Rough figures, taken from calculations and perturbed at random

monoclinic zirconium dioxide [P21/c, #14], O vacancy paired with an O vacancy (V_{O}–V_{O})
functional: approximate hybrid DFT (HSE06)
acceptor ionization energy (0/-): 4.75 eV

alpha-Al2O3 [R-3c], Y on Al's site next to Zr on Al's site
functional: approximate hybrid DFT (HSE06)
remark: some electrons of Y_Al–Zr_Al(-2) may be the host's own
ε(-/2-) − Ev: 8.54 eV

A-type lanthana, O vacancy paired with an O vacancy (V_{O}–V_{O})
functional: approximate hybrid DFT (HSE06)
ε(3+/2+) − Ev: 3.62 eV

beta-Ga2O3 [C2/m], Sn on Ga's site next to Ti on Ga's site
functional: approximate hybrid DFT (HSE06)
ε(2+/+) − Ev: 3.3 eV